Output of a DFT surrogate for materials that may not exist.

When In4Co3B2Ru3C2 (C2) is calculated with ML-r2SCAN, the F_vib(600 K) is -99 meV/atom.
When CoPt2Se2 (Ibam) is calculated with ML-r2SCAN, the d ln M/d ln V is 5.60.
We ran ML-r2SCAN+rVV10 and r2SCAN on Ag2HgSiSe3S (I-4) and found that its absolute value of the hydrostatic piezoelectric charge coefficient is 0.26 pC/N.
We ran ML-r2SCAN on Ca3Mg2Si3Hg (Pm) and found that its minimum unscreened plasma energy over polarizations is 0.81 eV.
We ran ML-r2SCAN+rVV10 on MoVSe (P4/nmm) and found that its cohesive energy including spin-orbit coupling is 4.95 eV per atom.
We ran ML-r2SCAN+rVV10 on Fm-3m LiF(100) on P63/mmc YSF(0001) and found that its shortest interfacial contact distance is 1.88 Å.
When a Cr_Al center in aluminum arsenide (F-43m) is calculated with ML-DD-RSH-CAM (remark: further charges may be stable), the E_c − ε(+/0) is 1.73 eV.
We ran ML-r2SCAN on Ge5CrS6 (C2/m) and found that its largest magnetic moment from the spin density integrated over an atomic sphere is 3.03 μ_B.